Rough figures, taken from calculations and perturbed at random.

Question: For rhombohedral SmSI(0001) on cubic aluminum phosphide (110), what is the interface separation energy in approximate r2SCAN+rVV10? Answer: 0.8 J/m^2.
The entry for P42/mnm GeO2(100) on P21/c ZrO2(110) records the approximate r2SCAN+rVV10 interface separation energy as about 1.4 J/m^2.
Entry for tetragonal barium tritelluride (001) on cubic copper tantalum sulfide (100): approximate r2SCAN+rVV10 interface separation energy = 0.45 J/m^2.
Using approximate r2SCAN+rVV10, we find that the interface separation energy for cubic YAg(110) on tetragonal Ti5Te4(100) is 1.2 J/m^2.
The approximate r2SCAN+rVV10 value of the interface separation energy for rhombohedral RbPrSe2(10-14) on cubic aluminum phosphide (110) is 0.6 J/m^2.
Property: work of interfacial separation per unit area; system: platinum(111) bonded to Sr-ended strontium hafnate (101) (remark: this method failed a lab check: a work of adhesion's change between two substrates); approximate r2SCAN+rVV10 value: about 1.4 J/m^2.
For Ibam V6Si5(110) on P21/c MoO2(10-1), the approximate r2SCAN+rVV10 interface separation energy is about 2.85 J/m^2.
We consider P63/mmc La(0001) on Pmn21 Cu3PSe4(010) (remark: this method failed a lab check: work of separation), for which the approximate r2SCAN+rVV10 interface separation energy is about 6.00 J/m^2.
The approximate r2SCAN+rVV10 number for the interface separation energy of trigonal BaMg2Sb2(0001) on monoclinic yttrium sulfide (10-1) is 0.4 J/m^2.
Question: For tetragonal Ta2Ni(110) on cubic LiGa(111), what is the interface separation energy in approximate r2SCAN+rVV10? Answer: 3.28 J/m^2.
The value we adopt for the approximate r2SCAN+rVV10 interface separation energy of hexagonal AlTi4N3(0001) on tetragonal InGaP2(100) [zincblende (110)] (remark: this method failed a lab check: work of separation) is 3.1 J/m^2.
Result for hexagonal molybdenum phosphide (10-11) on tetragonal TaRu(101), approximate r2SCAN+rVV10 level, interface separation energy: about 4.5 J/m^2.
Q: What is the approximate r2SCAN+rVV10 work of interfacial separation per unit area for iridium(001) bonded to sodium fluoride (001) (remark: this method failed a lab check: a work of adhesion's change between two substrates)? A: 0.68 J/m^2.
In the approximate r2SCAN+rVV10 description of orthorhombic IrGe(001) on cubic LuRh2(100), the interface separation energy is 3.3 J/m^2.
For orthorhombic titanium monoboride (101) on orthorhombic Cu3Sn(021), the approximate r2SCAN+rVV10 interface separation energy is 3.18 J/m^2.
Method: approximate r2SCAN+rVV10; property: interface separation energy; structure: tetragonal tungsten disilicide (001) on tetragonal dicobalt boride (101); value: about 4.4 J/m^2.
The predicted interface separation energy for cubic neodymium monotelluride (100) on cubic PdGa(100), using approximate r2SCAN+rVV10, is about 1.19 J/m^2.
[approximate r2SCAN+rVV10] The interface separation energy for rhombohedral bismuth ferrite (11-20) on orthorhombic BaB2Se6(001) is about 1.0 J/m^2.
